Machine-learning estimates, not calculations

Compound & Space group & System & Functional & Remark & Result \\
\hline
monoclinic HfO2 & P21/c & As on Hf's site next to Y on Hf's site & ML-estimated HSE06 & shallow levels aren't counted & +1/0 thermodynamic level (from VBM) 0.5 eV \\
wurtzite GaN & - & As on Ga's site next to In on Ga's site & ML-estimated HSE06 & shallow levels aren't counted & +2/0 charge-state transition energy above the VBM 2.49 eV \\
α-Al2O3 & - & one Li atom in place of a host Al atom and substitutional La on the Al site on neighbouring sites & ML-estimated HSE06 & - & binding energy (positive if they attract) (La_Al(0) + Li_Al(+1) → La_Al–Li_Al(+1)) 1.62 eV \\
zinc-blende SiC & - & nearest-neighbour pair of Cl at a site normally held by C and a single Pd atom replacing C & estimated HSE06 & shallow levels aren't counted & ε(+1/0) − E_V 2.07 eV \\